Estimates, from a fitted model

For each compound: ML-estimated bulk modulus [gigapascals]; ML-estimated Debye temperature Θ_D [K]
manganese disilicide = 150, 729
K3ScF6 = 36, 342
YbP0.75As0.25 = 90, 250
Zn0.94Mn0.06Se = 64, 264
Ba(RhSb3)4 = 90, 255
Si3Al4 = 80, 502
Dy0.8Lu0.2H3 = 80, 423
PPdO2 = 40, 266
P3PdO9 (No. 2) = 25, 334
NbTl (No. 109) = 120, 229
Li2CdS2O12Rb8 = 34, 242
YH3PN3 = 57, 453
Hf2B3 = 240, 610
Tb2Te2O = 58, 209
Nb2Os = 260, 387
Ta0.8Mo0.2C0.98 (No. 225) = 340, 605
MnAlPd2 = 140, 275
Ho0.4Ce0.6 = 26, 138
LiZn2 = 52, 334
As3C2 = 21, 206
Nd0.2Ho1.8O3 = 150, 391
MoNbRu (Im-3m) = 250, 359
Ca2YTaO6 = 150, 494
Rb3CdPdF9 = 40, 251
Na0.33Ca0.46Mg0.67Ti0.54Si2O6 = 120, 660
EuPd3B0.08Si0.24 = 120, 225
CeCo4Ge3As9 = 110, 373
W0.9Nb0.1O2.941 = 90, 369
Fe2.547Co0.283O4 = 200, 557
Sn0.9Bi0.1O2 = 200, 509
ScFe3O6 = 200, 592
TaMn0.95Re0.05Ge (P-62m) = 190, 360